{"formula": "amorphous Si25As10Se65", "xc": "ML-r²SCAN+D3", "remark": "a learned potential made the glass", "energy of formation [eV/atom]": -0.31}
{"formula": "amorphous 36.2Al2O3·42.5SiO2·21.3Ta2O5", "xc": "ML-r2SCAN meta-GGA", "remark": "a learned potential made the glass", "energy of formation [eV/atom]": -3.00}